{"formula": "tetragonal PaRhC2 (protactinium rhodium carbide)", "sg": "P4/nmm, no. 129", "xc": "ML-DFT-r2SCAN", "G [GPa]": 113}
{"formula": "tetragonal KRh3O6 (potassium rhodium oxide)", "sg": "P41, no. 76", "xc": "ML-DFT-r2SCAN", "G [GPa]": 43}
{"formula": "rhombohedral Mg2Zr7O16 (magnesium zirconium oxide)", "sg": "R-3, no. 148", "xc": "ML-DFT-r2SCAN", "G [GPa]": 88}
{"formula": "tetragonal LaAu2Ge2 (lanthanum gold germanide)", "sg": "P4/nmm, no. 129", "xc": "ML-DFT-r2SCAN", "G [GPa]": 32}
{"formula": "orthorhombic ErPdAs (erbium palladium arsenide)", "sg": "Pnma, no. 62", "xc": "ML-DFT-r2SCAN", "G [GPa]": 57}
{"formula": "orthorhombic Tl3SbS4", "sg": "Pnma, no. 62", "xc": "ML-r²SCAN+rVV10", "G [GPa]": 8}
{"formula": "trigonal SrMnSeO6", "sg": "P312, no. 149", "xc": "ML-r²SCAN+U+rVV10", "G [GPa]": 60}
{"formula": "orthorhombic Rb2IrBr4Cl2", "sg": "Pmmn, no. 59", "xc": "ML-r²SCAN+rVV10", "G [GPa]": 8}